Machine-learning estimates, not calculations

estimated HSE06 predicts that Li at an Al site next to an extra, interstitial C atom in wurtzite AlN has a stabilization energy of the pair in Li_Al(-1) + C_i(+2) → Li_Al–C_i(+1) of 3.74 eV.
surrogate HSE06 predicts that Al on Ga's site next to Se on O's site in β-Ga2O3 has a binding energy evaluated at the conduction band's bottom of -0.14 eV.
ML-HSE06 predicts that the Mo_Hf-Ta_Hf complex in monoclinic HfO2 (space group P21/c) has a binding energy (positive if they attract) (Mo_Hf(-2) + Ta_Hf(-1) → Mo_Hf–Ta_Hf(-3)) of 0.02 eV.
ML-predicted HSE06 predicts that the nearest-neighbour configuration of Al at a site normally held by Hf and the P-on-Si substitution in hafnon (HfSiO4) has a fixed-charge binding energy for Al_Hf(0) + P_Si(+1) → Al_Hf–P_Si(+1) of 0.24 eV.
estimated HSE06 predicts that the first-neighbour pair formed by C occupying one N site and Hf on the Ga sublattice in wurtzite GaN has an association energy for C_N(-1) + Hf_Ga(+1) → C_N–Hf_Ga(0) of 0.5 eV.
estimated HSE06 predicts that a S_C substitution next to a Fe atom at an interstitial site in 4H-SiC has a pair binding energy at total charge +3 of -1.34 eV.
estimated HSE06 predicts that Nb on the Be sublattice as a nearest neighbour of the V_O defect in wurtzite BeO has an energy gain upon Nb_Be(-1) + v_O(-2) → Nb_Be–v_O(-3) of 4.77 eV.
ML-predicted HSE06 gives B at an In site beside Al on the In site in CuAu-I ordered InGaAs2 (space group P-4m2) (an ordered alloy) a defect-pair binding energy for Al_In(0) + B_In(0) → Al_In–B_In(0) of -0.11 eV.
surrogate HSE06 gives the O_i defect immediately neighbouring the Zn_Zr substitutional defect in monoclinic ZrO2 a binding energy of the complex formed via Zn_Zr(0) + O_i(0) → Zn_Zr–O_i(0) of 1.49 eV.
ML-estimated HSE06 predicts that the Na_i defect immediately neighbouring one N atom in an interstitial position in alpha-Al2O3 (space group R-3c) has a binding energy for E_F pinned at mid-gap of 0.95 eV.
estimated HSE06 gives Ca occupying one Y site as a nearest neighbour of Li at an interstitial site in bixbyite Y2O3 a binding energy of the pair in charge state +1 of 0.23 eV.
ML-HSE06 gives a complex of an interstitial Cu atom and the C-on-Ge substitution at nearest-neighbour separation in SiGe, ordered as zinc blende (the real alloy is random) a reaction energy gain for C_Ge(0) + Cu_i(-1) → C_Ge–Cu_i(-1) of 0.58 eV.
surrogate HSE06 predicts that a complex of Nb at a Ga site and substitutional Zn on the Ga sublattice in zinc-blende GaP has a complex binding energy with E_F at the conduction band's bottom of -0.08 eV.
surrogate HSE06 gives the first-neighbour pair formed by substitutional S on the O site and an empty O lattice site in bixbyite In2O3 a stabilization energy of the pair in S_O(+2) + v_O(+2) → S_O–v_O(+4) of -0.64 eV.
surrogate HSE06 predicts that the Cu_i-N_i complex in zinc-blende GaAs has a binding energy (positive if they attract) (Cu_i(+1) + N_i(-1) → Cu_i–N_i(0)) of 1.01 eV.
surrogate HSE06 predicts that I on O's site next to P on O's site in hexagonal La2O3 has a reaction energy gain for I_O(+1) + P_O(+3) → I_O–P_O(+4) of 0.66 eV.